Estimates, from a fitted model

# ML-estimated highest optical mode frequency [wavenumbers]; ML-estimated shear modulus [GPa]; ML-estimated elastic modulus [GPa]; ML-estimated compression modulus [GPa]
LiGd2 200, 14.6, 35, 27.6
KSr0.4Eu0.6Br3 180, 8.9, 23, 18.6
KBaCO3F 1400, 19.8, 51, 44.7
ScAlB2S6 900, 30.5, 79, 57
Cs6K3LaY3F21 470, 14.7, 38, 31.0
In0.95Fe0.05C8NO8 2400, 9.0, 23, 18.3
Al0.43Ga0.57As 370, 44.3, 110, 76
Sn3VO5F 800, 23.4, 58, 38.4